Surrogate-model predictions

[surrogate r²SCAN+rVV10] Im-3m Ta(110) on P-3m1 Nd2O2Se(0001) (remark: this method failed a lab check: work of separation): ideal work of separation = 1.95 J/m²
[surrogate r²SCAN+rVV10] Fd-3m LiGa(110) on P42/mnm TiO2(110) (remark: this method failed a lab check: work of separation): ideal work of separation = 1.06 J/m²
[surrogate r²SCAN+rVV10] Im-3m Li(100) on P-3m1 MgAl2C2(0001) (remark: this method failed a lab check: work of separation): ideal work of separation = 1.08 J/m²
[surrogate r²SCAN+rVV10] film of ZrIr3 (111) on monoclinic MoO2 (010): ideal work of separation = 2.86 J/m²
[surrogate r²SCAN+rVV10] Ba(110) on LaInO3(010) (orthorhombic perovskite structure) (remark: this method failed a lab check: a work of adhesion's change between two substrates): ideal work of separation = 3.02 J/m²
[surrogate r²SCAN+rVV10] film of PrPt2 (100) on Rb2Se3 (010) (remark: this method failed a lab check: work of separation): ideal work of separation = 1.73 J/m²
[surrogate r²SCAN+rVV10] film of Sc2C (10-10) on PtSi (011): ideal work of separation = 3.59 J/m²
[surrogate r²SCAN+rVV10] film of Pd3S (111) on WO3 (001) (remark: this method failed a lab check: work of separation): ideal work of separation = 0.68 J/m²
[surrogate r²SCAN+rVV10] film of Os (0001) on W2B (001): ideal work of separation = 6.32 J/m²
[surrogate r²SCAN+rVV10] film of HfSiO4 (110) on CaTe (100): ideal work of separation = 0.5 J/m²
[surrogate r²SCAN+rVV10] film of MoSi2 (110) on NiSi2 (110): ideal work of separation = 2.68 J/m²
[surrogate r²SCAN+rVV10] I4/mcm Fe2B(101) on P4/mmm BaNb7O9(001): ideal work of separation = 1.79 J/m²
[surrogate r²SCAN+rVV10] film of TiTc (100) on Ca2Si (100) (remark: this method failed a lab check: work of separation): ideal work of separation = 2.16 J/m²
[surrogate r²SCAN+rVV10] film of VB (111) on Ta2Si (101): ideal work of separation = 4.73 J/m²
[surrogate r²SCAN+rVV10] C2/m MnPS3(001) on Pm-3m CsAu(110): ideal work of separation = 0.36 J/m²
[surrogate r²SCAN+rVV10] Pm-3m Ti3AlN(100) on Pm-3n V3Si(100): ideal work of separation = 3.43 J/m²
[surrogate r²SCAN+rVV10] film of Ni2Ge (100) on MgCu2 (110): ideal work of separation = 2.82 J/m²
[surrogate r²SCAN+rVV10] film of Ca3SiO (100) on NdPdBi (110): ideal work of separation = 1.39 J/m²
[surrogate r²SCAN+rVV10] film of ScNi2 (111) on GaS (0001) (remark: this method failed a lab check: work of separation): ideal work of separation = 1.37 J/m²
[surrogate r²SCAN+rVV10] film of V5Si3 (100) on AuZn (100): ideal work of separation = 3.51 J/m²
[surrogate r²SCAN+rVV10] film of InTe (100) on Ni3Sn4 (001): ideal work of separation = 1 J/m²
[surrogate r²SCAN+rVV10] P-3m1 SiTe2(0001) on Fm-3m Pt(111): ideal work of separation = 2.02 J/m²
[surrogate r²SCAN+rVV10] Na (110)/rutile-structured OsO2 (110) interface (remark: this method has passed no lab check, and failed one on pairs that react): ideal work of separation = 1.64 J/m²
[surrogate r²SCAN+rVV10] P-6m2 TaN(10-11) on I4/m Nb5Te4(110): ideal work of separation = 2.04 J/m²